Machine-learning estimates, not calculations

argutite (GeO2), (Ca_Ge + W_Ge) complex; estimated HSE06; E_bind (positive means attraction) for (Ca_Ge–W_Ge)[2+] from Ca_Ge[0] + W_Ge[2+]: 0.7 eV
monoclinic HfO2 [P2_1/c], (Cu_i + Ni_i) complex; ML-HSE06; E_bind (positive means attraction) for (Cu_i–Ni_i)[-] from Cu_i[-] + Ni_i[0]: 0.7 eV
h-BN, (Al_B + Lu_B) complex; estimated HSE06; E_bind (positive means attraction) for neutral pair from neutral constituents: 0.26 eV
alpha-Ge, (Fe_i + H_i) complex; surrogate HSE06; E_bind (positive means attraction) for Fermi level in the middle of the gap: 1.06 eV
cubic diamond (C), (Se_C + H_i) complex; surrogate HSE06; E_bind (positive means attraction) for (Se_C–H_i)[0] from Se_C[0] + H_i[0]: 1.9 eV
4H-SiC, (Cl_C + O_C) complex; ML-HSE06; E_bind (positive means attraction) for (Cl_C–O_C)[0] from Cl_C[0] + O_C[0]: 1.25 eV
diamond cubic Si, (Co_i + O_i) complex; ML-predicted HSE06; E_bind (positive means attraction) for Fermi level at the valence band maximum: 0.41 eV
beta-Si3N4 [P6_3/m], (Sn_Si + V_N) complex; ML-HSE06; E_bind (positive means attraction) for neutral pair from neutral constituents: 1.97 eV